Surrogate-model predictions

When Fm-3m Co2FeSi(111) on P6222 TaGe2(10-10) is calculated with surrogate r2SCAN+rVV10, the work of separation W_sep is 4.42 J m⁻². When a film of TbMg (111) [Pm-3m] on CaTi₂O₄ (001) [Cmcm] is calculated with surrogate r2SCAN+rVV10, the work of separation W_sep is 2.18 J m⁻². We ran surrogate r2SCAN+rVV10 on a film of BaAg₅ (11-21) [P6/mmm] on TaB (010) [Cmcm] and found that its work of separation W_sep is 2.76 J m⁻². We ran surrogate r2SCAN+rVV10 on I41/amd CaCrO4(100) on Pmmm KAuO2(001) and found that its work of separation W_sep is 0.44 J m⁻². We ran surrogate r2SCAN+rVV10 on a film of MnIr (110) [P4/mmm] on CaF₂ (110) [Fm-3m] (remark: this method failed a lab check: work of separation) and found that its work of separation W_sep is 0.99 J m⁻². When a film of InGaO₃ (10-12) [P6₃/mmc] on P (010) [Cmce] is calculated with surrogate r2SCAN+rVV10, the work of separation W_sep is 0.61 J m⁻². We ran surrogate r2SCAN+rVV10 on a film of Ta₄AlC₃ (0001) [P6₃/mmc] on LaSeF (10-14) [P6₃/mmc] (remark: this method failed a lab check: work of separation) and found that its work of separation W_sep is 1.65 J m⁻². We ran surrogate r2SCAN+rVV10 on a film of LaCuO₃ (11-20) [R-3c] on ZrPtGe (101) [Pnma] and found that its work of separation W_sep is 3.86 J m⁻². When a film of Ti₉Se₂ (010) [Pbam] on W₅Si₃ (100) [I4/mcm] is calculated with surrogate r2SCAN+rVV10, the work of separation W_sep is 2.35 J m⁻². We ran surrogate r2SCAN+rVV10 on a film of Nb₂Se₃ (10-1) [P2₁/m] on PrMg (100) [Pm-3m] and found that its work of separation W_sep is 1.79 J m⁻². We ran surrogate r2SCAN+rVV10 on a film of PtSi (101) [Pnma] on MnPt (110) [P4/mmm] and found that its work of separation W_sep is 3.44 J m⁻². We ran surrogate r2SCAN+rVV10 on a film of TbHg (110) [Pm-3m] on ZrB₂ (10-11) [P6/mmm] and found that its work of separation W_sep is 2.59 J m⁻².